Estimates from a network trained on simulations for materials that may not exist (not calculations):

formula	symmetry	case	method	remark	result
Y(SeO3)At	Pnma	-	ML-r2SCAN	-	high-frequency dielectric constant 4.0
film of NbH₂ on ZnO (0001̄)	-	-	ML-r2SCAN	-	interface energy -1.5 J/m2
Fm-3m Al(110) on P3m1 CuScS2(11-20)	-	-	ML-r²SCAN+rVV10 with HSE06 band edges	this method failed a lab check	n-type Schottky barrier 0.6 eV
P in Al at 650 K	-	-	ML-r2SCAN	-	ΔG_seg at grain boundaries -0.6 eV
Cu	-	single gallium impurity atom	ML-r2SCAN	-	dissolution energy from the elemental solute -0.4 eV
Ba₂Cu₃Pd	Fmmm	-	ML-r2SCAN	-	free-carrier plasma frequency 3.7 eV
AlMnSr₂Te₅	Cmc2₁	-	ML-r²SCAN+rVV10	-	compression modulus 33 GPa
YMoBO6	P21	-	ML-r2SCAN	-	compression modulus 91 GPa
Ca₂La₂NiO₁₂Te₂	R3̄	-	ML-r²SCAN+U and HSE06	-	ε(0) 18
Cd₂P₄SiSn	I4̄	In(Cd)	ML-HSE06	further charges may be stable	(+/0) level relative to the valence band maximum 1.9 eV
film of ScAs on ZnO (101̄0)	-	-	ML-r²SCAN with HSE06 band edges	this method failed a lab check	n-type Schottky barrier -0.2 eV
In3SiS6	R-3	-	ML-r2SCAN	-	resistivity ρ at 300 K 81 micro-ohm cm
Hf₂S₅Se	Pm	at 300 K	ML-r2SCAN	-	monoisotopic lattice thermal conductivity 9 W/m-K
amorphous Sc0.8Er0.2O1.5 on GaN	-	-	ML-r²SCAN with hybrid band edges	a learned potential made the glass; this method failed a lab check; 4f levels left out	conduction band discontinuity (barrier for electrons) 1.6 eV
AlF₆InV	P312	-	ML-HSE06	-	estimated VBM–CBM gap 3.4 eV
CdMg₂Te₃	Cc	V(Mg), in the growth that favours it most	ML-r²SCAN+rVV10 with HSE06 band edges	further charges may be stable	defect formation energy E^f for a mid-gap Fermi level 1.3 eV